Estimates, from a fitted model

# ML-estimated volume per atom [Å³]; ML-estimated heat conductivity [W/(m K)]; ML-estimated heat of formation [eV per atom]; ML-estimated bulk modulus K [GPa]; ML-estimated Young's modulus [GPa]
AlCl3F6N3P3: 18.63 1.8 -1.89 12.5 19
TaTlB2O6: 13.42 2.0 -2.54 56 77
Mg2Ga4Ru5: 14.69 13 -0.30 161 190
WAsC4Sb2O6: 19.26 2.7 -0.78 16.9 26
Cu2Au: 13.56 200 -0.07 157 120
SbNF8O: 14.11 0.9 -1.61 10.7 18
Tb2MgOsO6: 11.72 3.1 -2.89 168 180
Y2MgMnO6: 10.95 3.1 -3.21 171 220
ZnBi2B4O10: 11.21 1.8 -2.14 76 100
Cs2MgGe3S8: 27.8 0.8 -0.97 21.0 30
Ba3CuRu2O9: 13.76 1.7 -2.06 107 120
KY(BaO3)2: 17.12 1.3 -2.54 72 80
Lu2SrAl2O7: 11.03 3.3 -3.63 188 270
TlBi2O3I: 22.3 0.75 -1.07 35.2 43
RbNa3C6N2O6: 14.12 1.6 -1.10 24.5 32
Sr3TiBe2Si2As6O20: 14.04 1.7 -2.42 67 90